Estimates for ideal, clean interfaces

{"compound": "Fm-3m Pt(100) on I41/a BaMoO4(101)", "method": "ML-predicted r²SCAN+rVV10", "remark": "this method failed a lab check: work of separation", "work of separation [J/m²]": 0.7}
{"compound": "CoSi₂(110) grown on PrAlO₃(10-14)", "method": "ML-predicted r²SCAN+rVV10", "remark": "this method failed a lab check: work of separation", "work of separation [J/m²]": 1.5}
{"compound": "Nb₃B₂(100) grown on LuVO₄(110)", "method": "ML-predicted r²SCAN+rVV10", "remark": "this method failed a lab check: work of separation", "work of separation [J/m²]": 2.1}
{"compound": "SrHg(100) grown on Cs(100)", "method": "ML-predicted r²SCAN+rVV10", "work of separation [J/m²]": 0.7}
{"compound": "Cu(111) bonded to TiSi₂(111) (C54 type)", "method": "ML-predicted r²SCAN+rVV10", "remark": "this method has passed no lab check, and failed one on pairs that react", "work of separation [J/m²]": 2.8}
{"compound": "SrZn₂As₂(0001) grown on Ge₂As₂Te₅(0001)", "method": "ML-predicted r²SCAN+rVV10", "work of separation [J/m²]": 0.6}
{"compound": "P63/m Si3N4(0001) on Cmc21 K2Se3(110)", "method": "ML-predicted r²SCAN+rVV10", "work of separation [J/m²]": 1.1}
{"compound": "ScS(100) grown on TmIn₃(110)", "method": "ML-predicted r²SCAN+rVV10", "work of separation [J/m²]": 1}
{"compound": "P-6m2 WC(10-10) on P4/nmm TaMoN(001)", "method": "ML-predicted r²SCAN+rVV10", "work of separation [J/m²]": 2.4}
{"compound": "P4/mmm TiAl(001) on F-43m InAs(110)", "method": "ML-predicted r²SCAN+rVV10", "remark": "this method failed a lab check: work of separation", "work of separation [J/m²]": 2.8}
{"compound": "Cmcm Pd3Te2(010) on P-3m1 Pr2O2Se(01-11)", "method": "ML-predicted r²SCAN+rVV10", "remark": "this method failed a lab check: work of separation", "work of separation [J/m²]": 1}
{"compound": "R-3m PdCoO2(0001) on Pm-3m YAg(110)", "method": "ML-predicted r²SCAN+rVV10", "work of separation [J/m²]": 5.1}